compound; space group; theory; result
Hf3Th2Pb2O9; P4/mmm; ML-r2SCAN; Young's modulus E 164 GPa
CsAgCoF6; Pnma; ML-r2SCAN; shear sound velocity 1.9 km s⁻¹
Cs2Th2SnS6; C2/m; ML-r²SCAN+rVV10; DFT+SOC formation energy -1.8 eV atom⁻¹
Sr12Zn6Ga6Fe2Sn; P212121; ML-r2SCAN; electronic density of states at the Fermi level N(EF) 0.38 per eV per atom
LaMgTi; Pnma; ML-r2SCAN; density 4.4 g/cm³
LaGd(TaO4)2; P-1; ML-r2SCAN; valence-band separation Ev1 − Ev2 within the VBM spin channel 0.05 eV
TlCe(CO3)2; C2/c; ML-r²SCAN+U+rVV10; Young's modulus E 63 GPa
BaS2O7 (barium disulfate); P-1; ML-r2SCAN; lattice contribution to the permittivity ε_latt 3.4
AlZn3BiSb2Pb; P63/mmc; ML-r2SCAN; vm 2.0 km s⁻¹
YPt3Ga2; P63/mmc; ML-r2SCAN; imaginary part of the interband dielectric function at 1.5 eV 17
Ir8Pt2Si; Immm; ML-r2SCAN; imaginary part of the interband dielectric function at 0.5 eV 193
CaAg4Sn2; Cmmm; ML-r2SCAN; predicted energy gap including spin-orbit interaction 0.0 eV